# Learned estimates of DFT results for real and hypothetical materials

TlFe3S5 (space group C2/m) / ML-DFT-r2SCAN (remark: without LO-TO splitting) / highest zone-center phonon frequency: 403 cm-1
KPtO3 (space group R-3) / ML-PBEsol+U (remark: without LO-TO splitting) / highest zone-center phonon frequency: 631 cm-1